ScIn2Se4 in R-3m
functional: ML-r2SCAN
elastic shear modulus: 9.3 GPa